ML-r²SCAN predicts that MnN4 (Pnnm) has an average linear thermal expansivity at T = 300 K of 19.7 ×10⁻⁶ K⁻¹. ML-r²SCAN gives the (0001) surface of MnPdTeO6 (P-31c) an E_vac − E_VBM of 6.48 eV. ML-r²SCAN predicts that rhombohedral Be2N2Zn (No. 160) has a ΔHf of -0.76 eV atom⁻¹. ML-r²SCAN predicts that the Ir3W/HfO2 interface (remark: a learned potential made the glass) has an unrelaxed interfacial separation energy per unit area of 2.21 J/m². ML-r²SCAN predicts that monoclinic GeMo2N4 (No. 8) has a predicted electronic band gap of 0.00 eV. an ML model of the study of adsorption in HSE06+D4 (starting from r2SCAN's structures) predicts that tetragonal Ca2Co2P3Ta2(114) surface (No. 119) has a ΔE_ads(CH3) at the HSE06-D4 level of -0.40 eV. ML-r²SCAN gives triclinic HfO12Pb2ThZr2 (No. 2) (at 300 K) a lattice thermal conductivity κ_pure of isotopically pure material of 3.7 W m⁻¹ K⁻¹. ML-r²SCAN gives monoclinic CrLi3Se4 (No. 8) an average linear thermal expansivity at T = 300 K of 19.6 ×10⁻⁶ K⁻¹. ML-HSE06 gives a hydrogen interstitial (H(i)) in cubic yttrium(III) nitride (YN) (No. 225) (remark: further charges may be stable) a donor level (+1/0) above Ev of 1.07 eV. ML-r²SCAN predicts that a PtAl2 contact to O-terminated diamond(111) has an energy per unit interface area of -5.94 J/m². ML-HSE06 + spin-orbit coupling predicts that Al0.5625Ga0.4375As0.6875P0.3125/In0.1875Al0.6875Ga0.125P on AlP(110) (remark: this method failed a lab check) has a band offset VBM(Al0.5625Ga0.4375As0.6875P0.3125) − VBM(In0.1875Al0.6875Ga0.125P) of 0.53 eV. ML-HSE06 gives hexagonal N3PZn2(21-30) surface (No. 186) (from the bulk band edges) an E_vac − E_VBM of 6.15 eV. ML-HSE06 predicts that amorphous Ge32As9Se59 (remark: a learned potential made the glass) has a predicted band gap Eg excluding band-tail states of 2.08 eV. ML-HSE06 gives trigonal AlBaIO12Sc4 (No. 149) an electronic dielectric constant of 3.36. ML-r²SCAN predicts that a-Ta–Hf–Y–Zr–O (20.9 at.% Ta, 3.3 at.% Hf, 3 at.% Y, 3 at.% Zr and 69.7 at.% O) (remark: a learned potential made the glass) has a DC dielectric constant of 19.2. ML-r²SCAN gives orthorhombic Bi2Ca3O (No. 55) an electron-phonon resistivity at 300 K of 58 micro-ohm cm.